Estimated by a model fitted to DFT

At the estimated HSE06 level, migration of interstitial Br in YF3 [Pnma] (orthorhombic, charge -1) shows a migration barrier of 0.78 eV.

According to ML-estimated r2SCAN, the +1 state of H_int in ZnTe [F-43m] (zinc-blende) has a migration barrier of 0.46 eV.

At the ML-predicted HSE06 level, an interstitial N atom as a nearest neighbour of C on the As sublattice in cubic BAs [F-43m] shows a complex binding energy, C_As(-1) + N_i(-1) → C_As–N_i(-2) of 0.19 eV.

At the ML-predicted HSE06 level, Si substituting for Hf as a nearest neighbour of W occupying one Hf site in HfO2 [Pca21] shows a complex binding energy for total charge -2 of 0.17 eV.

According to ML-predicted HSE06, interstitial C in the first coordination shell of an interstitial Be atom in anatase TiO2 has a binding energy in the neutral charge state of 0.8 eV.

At the surrogate HSE06 level, Al on Zr's site next to interstitial O in monoclinic ZrO2 shows an equilibrium binding energy at mid-gap of 0.3 eV.

According to ML-predicted HSE06, B at a Si site paired with Sr at a C site in 3C-SiC has a neutral-state association energy of 3.37 eV.

At the estimated HSE06 level, Al at a La site paired with C in place of one O atom in hexagonal La2O3 shows a stabilization energy of the pair in Al_La(0) + C_O(-1) → Al_La–C_O(-1) of 0.66 eV.

According to estimated HSE06, P on O's site next to interstitial H in wurtzite ZnO has a binding energy of the 0 complex of 1.08 eV.

At the ML-predicted r2SCAN level, Na_Ga + V_Ga complex with charge -5 in GaN (wurtzite) shows a diffusion barrier of 2.24 eV.

At the ML-predicted HSE06 level, Li on Zr's site next to N on O's site in zircon (ZrSiO4) shows a binding energy of the neutral pair of 3.69 eV.

At the surrogate HSE06 level, a nearest-neighbor pair of a Sc atom occupying an In site and Be in place of one In atom in bixbyite In2O3 [Ia-3] (remark: shallow levels aren't counted) shows a transition level above valence band (+2/+1) of 0.46 eV.

At the surrogate HSE06 level, substitutional palladium on the germanium sublattice beside substitutional indium on the germanium sublattice in SiGe, ordered as zinc blende (the real alloy is random) shows a binding energy for In_Ge(-1) + Pd_Ge(0) → In_Ge–Pd_Ge(-1) of 0.21 eV.

At the ML-HSE06 level, a nearest-neighbor pair of tellurium on the arsenic site and lanthanum on the indium site in In0.5Ga0.5As, with In and Ga in alternate (001) planes (the real alloy is mostly random) shows a fixed-charge binding energy (q = +1) of 0.03 eV.

According to surrogate HSE06, the first-neighbour pair formed by O at a site normally held by F and an extra Co atom between lattice sites in α-CaF2 (remark: shallow levels aren't counted) has a +3/+2 charge-state transition energy above the VBM of 1.18 eV.

According to ML-estimated HSE06, Sr on W's site next to interstitial S in bulk 2H-WS2 has a binding energy (positive if they attract) (Sr_W(0) + S_i(0) + h⁺ → Sr_W–S_i(+1)) of 1.12 eV.

At the surrogate HSE06 level, the nearest-neighbour pair of Sr on the Zr sublattice and a vacancy left by a missing Hf atom in HfZrO4 [Pc] (an ordered alloy) shows a defect-pair binding energy for Sr_Zr(0) + v_Hf(0) → Sr_Zr–v_Hf(0) of 1.84 eV.

At the ML-estimated HSE06 level, Al in place of one Hf atom paired with F substituting for O in HfSiO4 [I41/amd] shows a fixed-charge binding energy (q = +1) of 0.47 eV.

At the ML-HSE06 level, the 1NN complex of Ba occupying one Zn site with Cd at a site normally held by Zn in crystalline InGaZnO4, with Ga and Zn ordered in rows shows a binding energy (positive if they attract) (Ba_Zn(0) + Cd_Zn(0) → Ba_Zn–Cd_Zn(0)) of 0.06 eV.

According to ML-estimated HSE06, the Re_Si-Na_i complex in quartz (SiO2) [P3221] has a fixed-charge binding energy for Re_Si(+3) + Na_i(+1) → Re_Si–Na_i(+4) of -2.08 eV.

At the estimated HSE06 level, Cu occupying one Ga site directly beside a single Ni interstitial in beta-Ga2O3 [C2/m] (remark: shallow levels aren't counted) shows a position of the +2/+1 level above the VBM of 0.83 eV.

According to surrogate HSE06, a complex of a Mn atom occupying an Al site and interstitial C in alpha-Al2O3 has a binding energy (attraction positive) for Mn_Al(-1) + C_i(0) → Mn_Al–C_i(-1) of 1.06 eV.

At the ML-predicted r2SCAN level, the +2 state of the interstitial Si atom in WSe2 (bulk 2H) shows a migration barrier of 1.33 eV.

According to ML-estimated HSE06, a nearest-neighbor pair of interstitial oxygen and a missing nitrogen atom in β-Si3N4 [P63/m] has a neutral-state association energy of 3.62 eV.